1. tetragonal AlOsMg2 [I4/mmm]: ML-r²SCAN FM stabilisation energy against the most favourable competing order 1 meV per magnetic atom